| Formula | Theory | Schottky barrier to the conduction band [eV] |
|---|---|---|
| Sn(100) on Al2SiO5(101) (andalusite structure) | ML-r2SCAN+rVV10 with HSE06 band edges | 2.74 |
| chromium (110) deposited on yttrium fluoride (111) (β-YF3 structure) | ML-r2SCAN+rVV10 with HSE06 band edges | 3.52 |
| molybdenum (110) deposited on magnesium oxide (110) (rock salt structure) | ML-r2SCAN+rVV10 with HSE06 band edges | 2.58 |
| iridium (001) deposited on gallium oxide (11−20) (corundum structure) | ML-r2SCAN+rVV10 with HSE06 band edges | 1.16 |